{"formula": "Fm-3m LaSb(100) on P-3m1 SrMg2As2(0001), fit 2", "xc": "ML-r²SCAN+rVV10 with HSE06 band edges", "remark": "this method failed a lab check", "electron barrier [eV]": 1.12}
{"formula": "1L WSSe (Se side down) in contact with Au(100)", "xc": "ML-r²SCAN+rVV10 with HSE06 band edges", "remark": "this method failed a lab check", "electron barrier [eV]": 1.14}
{"formula": "ZrHfVO6", "sg": "P212121", "xc": "ML-r²SCAN+U", "estimated band gap [eV]": 1.11}
{"formula": "amorphous SiO2/HfO2 with an oxide layer of 50% W and 50% Nb, at 10.9×10¹⁴ cations/cm²", "xc": "ML-DFT-r2SCAN", "remark": "a learned potential made the glass; this method failed a lab check; the HfO2 is largely crystalline", "threshold shift [V]": -0.211}
{"formula": "Fm-3m TaC(100) on Pnnm OsP2(101)", "xc": "ML-r²SCAN+rVV10 with HSE06 band edges", "remark": "this method failed a lab check", "electron barrier [eV]": 0.72}
{"formula": "HgLiP2Sn2", "sg": "P6/mmm, No. 191", "xc": "ML-DFT-r2SCAN", "energy of formation [eV per atom]": -0.14}
{"formula": "Be3CdTe4", "sg": "P-43m, No. 215", "case": "Al dopant on a Be site (Al_Be)", "xc": "ML-r²SCAN with HSE06 band edges", "remark": "further charges may be stable", "transition level above valence band (+1/0) [eV]": 2.38}
{"formula": "melt-quenched amorphous iron-tungsten-zirconium-nitrogen (39 at.% Fe, 34 at.% W, 10 at.% Zr and 17 at.% N)", "xc": "ML-DFT-r2SCAN", "remark": "a learned potential made the glass", "formation energy [eV/atom]": 0.02}